A fitted model's guesses

## BaHf0.5Ti0.5O3/Sr0.5Pb0.5ZrO3 on BaSnO3(001)
an ML model of a dielectric-dependent hybrid with spin–orbit coupling results
remark: this method failed a lab check
conduction-band edge of Sr0.5Pb0.5ZrO3 above that of BaHf0.5Ti0.5O3: 1.04 eV

## Zr3GeO8 (#215), antisite Ge on the Zr sublattice
ML-r2SCAN with HSE06 band edges results
remark: further charges may be stable
E(+/0) - E_VBM: 0.87 eV

## ScTaO4 (scandium orthotantalate) (#63), (011) facet
ML-RPBE results
E_ad of N using RPBE: 2.40 eV

## Hf2Cu5AsO10 (#160)
ML-r2SCAN+U results
E_f: -1.78 eV per atom

## SrAlSi(11-22) (#187)
ML-r²SCAN results
γ_surf: 0.82 J m⁻²

## amorphous silicon-tellurium-selenium (49 at.% Si, 25 at.% Te and 26 at.% Se)
ML-r²SCAN results
remark: a learned potential made the glass
static dielectric constant: 9.4

## PdCu3 on H-terminated diamond (100)
ML-r²SCAN results
interface energy E_int: 1.59 J m⁻²

## DyLa2In3O9 (#185)
ML-HSE06 results
E_f: -2.63 eV per atom

## Ca7Mn(O2)8 (P1)
ML-r²SCAN results
shear modulus: 41.9 GPa

## amorphous Al71Co29 oxynitride with 27% N
ML-r²SCAN results
remark: a learned potential made the glass
static dielectric constant: 10.6

## amorphous Al27.7Ta8.8O63.5
ML-r²SCAN results
remark: a learned potential made the glass
energy of formation: -3.07 eV per atom

## Rh2Si9C9O4(01-11) (#156)
ML-r2SCAN+rVV10 results
γ_surf: 2.69 J m⁻²